Q: What does ML-HSE06 hybrid DFT give for CdSb<sub>32</sub>O<sub>47</sub> (I-4)?
A: The optical permittivity ε<sub>opt</sub> is 4.8.

Task: estimate the ML-r²SCAN+rVV10 result for a (1-31)-oriented HfCO<sub>4</sub> surface (P1).
Answer: E<sub>surf</sub> 0.9 J/m2

Task: estimate the ML-r2SCAN meta-GGA result for Mg2ZnS3 (Fdd2).
Answer: electron effective mass 0.26 m₀

Task: estimate the ML-r²SCAN with HSE06 band edges result for La<sub>Ca</sub> in CaZn<sub>2</sub>As<sub>2</sub> (P-3m1) (remark: further charges may be stable).
Answer: transition level ε(+/0) measured from the VBM 1.2 eV

Q: What does ML-r2SCAN meta-GGA give for Sc7Cu2Pt60Rh3 (F-43m)?
A: The estimated energy band gap is 0.0 eV.

Task: estimate the ML-r²SCAN, quasi-harmonic to first order result for CaZnSi (P4/nmm).
Answer: r²SCAN orientation-averaged coefficient of linear thermal expansion at 300 K 16 ×10⁻⁶ K⁻¹

Q: What does ML-r²SCAN+rVV10 give for MnTa<sub>2</sub>Te<sub>6</sub> (Cm)?
A: The shear modulus G is 20 GPa.

Q: What does ML-r2SCAN meta-GGA give for amorphous HfO<sub>2</sub> with a crystalline Ti<sub>3</sub>ScN<sub>4</sub> overlayer, with 7 interfacial O atoms per nm² (remark: a learned potential made the glass)?
A: The unrelaxed W<sub>ad</sub> is 4.6 J/m2.